ML-r2SCAN gives Nb₃PC in Cmcm, No. 63 a colour parameter L* of 78.7.